Sr13Bi6O4 (Cm)
functional: ML-DFT (r2SCAN)
predicted slope of the minimum direct gap vs. ln(V/V0): -1.50 eV

Ba₇SiGe₃Te₃ (No. 11)
functional: ML-DFT (r2SCAN)
predicted slope of the minimum direct gap vs. ln(V/V0): 0.96 eV

CaNdCuO₃I (No. 129)
functional: ML-DFT (r2SCAN)
remark: 4f levels left out
predicted slope of the minimum direct gap vs. ln(V/V0): -2.14 eV

SrHgSiS₄ (No. 40)
functional: ML-r²SCAN+rVV10
predicted slope of the minimum direct gap vs. ln(V/V0): 0.25 eV

AuIn₈As₇S₃₂ (No. 1)
functional: ML-r²SCAN+rVV10
predicted slope of the minimum direct gap vs. ln(V/V0): 0.46 eV

BaFeO(AsO₄) (No. 19)
functional: ML-r²SCAN+U
predicted slope of the minimum direct gap vs. ln(V/V0): 0.03 eV

RbCoF₃ (No. 194)
functional: ML-r²SCAN+U+rVV10
predicted slope of the minimum direct gap vs. ln(V/V0): 1.14 eV

Mn5Ge10Te3As4Se8 (P-1)
functional: ML-r²SCAN+rVV10
predicted slope of the minimum direct gap vs. ln(V/V0): 1.46 eV

Ca₄CrN₄ (No. 35)
functional: ML-DFT (r2SCAN)
predicted slope of the minimum direct gap vs. ln(V/V0): 0.21 eV

gadolinium scandium gallium garnet (Gd₃Sc₂Ga₃O₁₂)
functional: ML-DFT (r2SCAN)
predicted slope of the minimum direct gap vs. ln(V/V0): -4.05 eV

CrAgPt2F8 (I-4)
functional: ML-DFT (r2SCAN)
predicted slope of the minimum direct gap vs. ln(V/V0): -0.15 eV

Sr2Si5C8 (Cc)
functional: ML-DFT (r2SCAN)
predicted slope of the minimum direct gap vs. ln(V/V0): -0.30 eV

Cs₄HgSb₂ (No. 166)
functional: ML-r²SCAN+rVV10
predicted slope of the minimum direct gap vs. ln(V/V0): -1.67 eV

Rb₄YPSe₆ (No. 82)
functional: ML-r²SCAN+rVV10
predicted slope of the minimum direct gap vs. ln(V/V0): 0.22 eV

KNaYTaO5 (P4/nmm)
functional: ML-DFT (r2SCAN)
predicted slope of the minimum direct gap vs. ln(V/V0): -0.50 eV

(CH6N3)(BF4) (R3m)
functional: ML-r²SCAN+rVV10
predicted slope of the minimum direct gap vs. ln(V/V0): 0.07 eV

BaCa₃Co₄O₁₂ (No. 1)
functional: ML-r²SCAN+U
predicted slope of the minimum direct gap vs. ln(V/V0): 1.67 eV

Sc₂ZrS₅ (No. 63)
functional: ML-DFT (r2SCAN)
predicted slope of the minimum direct gap vs. ln(V/V0): 2.27 eV

CaAg₂SiTe₃S (No. 58)
functional: ML-r²SCAN+rVV10
predicted slope of the minimum direct gap vs. ln(V/V0): 1.05 eV

CdGa₄P₄Se (No. 160)
functional: ML-DFT (r2SCAN)
predicted slope of the minimum direct gap vs. ln(V/V0): -6.57 eV

La₃Y₂Ti₃Cr₅O₂₄ (No. 160)
functional: ML-r²SCAN+U
predicted slope of the minimum direct gap vs. ln(V/V0): 0.21 eV

Sr₆Ni₉Pt₅O₄₀ (No. 8)
functional: ML-r²SCAN+U
predicted slope of the minimum direct gap vs. ln(V/V0): 0.80 eV

K₃OF (No. 62)
functional: ML-r²SCAN+rVV10
predicted slope of the minimum direct gap vs. ln(V/V0): -3.52 eV

V₄ZnCuPt₂O₁₆ (No. 58)
functional: ML-r²SCAN+U
predicted slope of the minimum direct gap vs. ln(V/V0): 0.73 eV

CsCeSiTe₄ (No. 19)
functional: ML-r²SCAN+rVV10
predicted slope of the minimum direct gap vs. ln(V/V0): 0.67 eV

Pd3SeS8 (R-3m)
functional: ML-r²SCAN+rVV10
predicted slope of the minimum direct gap vs. ln(V/V0): 2.72 eV

KGaH3BP2O10 (C2/c)
functional: ML-DFT (r2SCAN)
predicted slope of the minimum direct gap vs. ln(V/V0): -6.17 eV

CsBiSe₂ (No. 166)
functional: ML-r²SCAN+rVV10
predicted slope of the minimum direct gap vs. ln(V/V0): -1.54 eV

BaAg₂SiSe₃Te (No. 1)
functional: ML-r²SCAN+rVV10
predicted slope of the minimum direct gap vs. ln(V/V0): 2.27 eV

Cs₂GePd₆Cl₁₈ (No. 148)
functional: ML-DFT (r2SCAN)
predicted slope of the minimum direct gap vs. ln(V/V0): 0.62 eV

CaB2O4 (P21/c)
functional: ML-DFT (r2SCAN)
predicted slope of the minimum direct gap vs. ln(V/V0): -7.73 eV

CsMoSe₂F₃ (No. 74)
functional: ML-DFT (r2SCAN)
predicted slope of the minimum direct gap vs. ln(V/V0): 0.37 eV